ML-r²SCAN predicts that CaMgAu4O8 (I-4) (T/K = 300) has an isotopically pure lattice thermal conductivity of 6 W/(m K). ML-r²SCAN+rVV10 gives the (0001) surface of POF (R3m) a surface energy of 0.1 J/m2. ML-r²SCAN+rVV10 gives ZrSi2(021)/Ag2HgSiS4(010) [Pmn21] (remark: this method failed a lab check) a work of separation of 0.9 J/m². ML-HSE06 gives CdGa2TeSe3 (P1) an estimated band gap of 2.1 eV. ML-r²SCAN+rVV10 predicts that bilayer CsCSO3F3 (remark: this method failed a lab check) has a work of separation of 0.14 J/m². ML-r²SCAN+U gives LiBa(SO4)F (C2/c) a shear modulus of 22 GPa. ML-r²SCAN gives CoIr3Au2 (P-3m1) an estimated band gap of 0.0 eV. ML-r²SCAN+rVV10 gives Cs2La2AlZn21Se27 (Cmmm) a bulk modulus of 44 GPa. ML-r²SCAN with HSE06 band edges predicts that the point defect Sb_Te in Ag6W3O8(TeO3)4 (C2/c) (remark: further charges may be stable) has a transition level above valence band (+1/0) of 0.8 eV. ML-r²SCAN with HSE06 band edges gives BeCu/Si(110) (remark: this method failed a lab check) an electron barrier of 0.5 eV. ML-r²SCAN+U gives Ag8Ru8O27 (P-4m2) a shear modulus of 80 GPa. ML-r²SCAN gives La2BiCuTe5 (1 0 0) (Pnma) (from the bulk band edges) an ionization energy of 4.9 eV.